# Approximate values from a learned model for possibly hypothetical materials (not calculations)

Compound & Symmetry & Functional & Volume per atom [Å^3/atom] \\
\hline
Zr$_{3}$Mn$_{2}$Zn & No. 225 & ML-DFT (r2SCAN) & 18.8 \\
NaCu2Mg2CrAs4O16 & C2/m & ML-DFT (r2SCAN) & 11.7 \\